Estimated by a model fitted to DFT

Compound  Symmetry  System  Method  Remark  Result
quartz (SiO2)  P3221  As_Si-Na_Si pair  ML-predicted HSE06  shallow levels aren't counted  CBM-referenced depth of ε(+2/+1) 7.26 eV
bixbyite In2O3  -  Y_In-C_i pair  ML-predicted HSE06  shallow levels aren't counted  transition level below conduction band (+3/+2) 1.22 eV
α-Al2O3  -  Si_Al substitution paired with a Cl_i interstitial  ML-HSE06  shallow levels aren't counted  E_C − ε(0/-2) 1.16 eV